Task: estimate the ML-r2SCAN result for ordered Y₄Sn₃Se₁₀.₅S₁.₅ (Fmm2) (at 300 K).
Answer: isotopically pure lattice thermal conductivity 0.73 W/m·K